Machine-learning estimates, not calculations

[ML-predicted r2SCAN+rVV10] film of orthorhombic Ti₂Se (100) on hexagonal Cd (0001): W_sep = 1.85 J m⁻²
[ML-predicted r2SCAN+rVV10] film of hexagonal Ru (0001) on cubic HoHg (100): W_sep = 3.76 J m⁻²
[ML-predicted r2SCAN+rVV10] film of hexagonal Hf₅Al₃N (101̄0) on orthorhombic LiC (101) (remark: this method failed a lab check: work of separation): W_sep = 1.16 J m⁻²
[ML-predicted r2SCAN+rVV10] film of monoclinic MoTe₂ (001) on cubic PbS (111) (remark: this method failed a lab check: work of separation): W_sep = 0.3 J m⁻²
[ML-predicted r2SCAN+rVV10] film of orthorhombic Ge₂ON₂ (100) on rhombohedral LiCoO₂ (0001): W_sep = 1.68 J m⁻²
[ML-predicted r2SCAN+rVV10] film of tetragonal SnO₂ (110) on cubic Ca₃BiN (110): W_sep = 1.78 J m⁻²
[ML-predicted r2SCAN+rVV10] film of tetragonal Hf₃Ge (100) on tetragonal Cu₂ZnSnS₄ (100) (remark: this method failed a lab check: work of separation): W_sep = 3.44 J m⁻²
[ML-predicted r2SCAN+rVV10] film of tetragonal Ca₄As₂O (001) on rhombohedral PrAlO₃ (112̄0): W_sep = 1.03 J m⁻²